Machine-learning estimates for materials that may not exist (not first-principles results)

Compound  Symmetry  Case  Functional  Defect formation energy [eV]
In7Si2Te2  Imm2  neutral Si-site vacancy (V_Si), Si-rich  ML-r2SCAN meta-GGA  0.34
ZnBe2Te3  Pca21  neutral Te vacancy, Te-rich  ML-r2SCAN+rVV10  3.57